crystal, symmetry, case, theory, remark, formation energy with Fermi level in mid gap [eV]
MgTe2O5, Pbcn, "I on Te's site, in the growth that favours it most", ML-r2SCAN with HSE06 band edges, further charges may be stable, 1.12